Rough figures, taken from calculations and perturbed at random

## alpha-aluminum oxide, Mg substitutional on Al paired with an Y substitutional on Al
approximate HSE06 results
complex binding energy (energy cost of separating the pair) for Mg_Al^{×} + Y_Al^{×} ⇌ (Mg_Al-Y_Al)^{×}: 0.46 eV